formula; functional; remark; unrelaxed W_sep [J m⁻²]
largely disordered LuCr gate electrode on a-Al2O3; ML-r²SCAN; a learned potential made the glass; 4.22